Output of a DFT surrogate (not calculations).

ML-DFT-r2SCAN run on Ca10Mg2GeSe13 (space group C2/m) finished: static dielectric constant ε0 = 23
ML-r2SCAN+U and HSE06 run on GaFeF6 (space group R-3) finished: static dielectric constant ε0 = 7
ML-r2SCAN+U and PBEsol+U run on CuNi2Al(PO4)3 (space group Imma) finished: static dielectric constant ε0 = 8
ML-DFT-r2SCAN run on Tl6AsSe5I (space group Cc) finished: static dielectric constant ε0 = 28
ML-r2SCAN and r2SCAN+rVV10 run on Zn15SnS16 (space group I-43m) finished: static dielectric constant ε0 = 10
ML-r2SCANh run on MgMoP4 (space group F222) finished: static dielectric constant ε0 = 20
ML-DFT-r2SCAN run on BaGaTaO5 (space group C2/c) finished: static dielectric constant ε0 = 23
ML-DFT-r2SCAN run on BaCa2O3 (space group P1) finished: static dielectric constant ε0 = 20